CaP4O11 (space group Cmce) by ML-r²SCAN → phonon contribution to the static permittivity 2.81